Ca$_5$Y$_2$Ta$_5$Bi$_3$O$_{25}$ (Cm) by ML-r²SCAN -> modulus of rigidity 64 GPa
Cu$_2$B$_2$Te$_3$Se(30$\bar{1}$) (C2) by an ML model of the study of adsorption in HSE06+D4 (starting from r2SCAN+rVV10's structures) -> CO adsorption energy (HSE06+D4) -0.96 eV
Zn$_3$BeO$_4$ (Pmn2$_1$), N substituting for O (NO) by ML-r2SCAN with HSE06 band edges (remark: further charges may be stable) -> acceptor ionization energy (-/0) 1.86 eV
Ba3GaSb3 (Cmce), (010) surface, from the bulk band edges by ML-HSE -> ionization potential 3.22 eV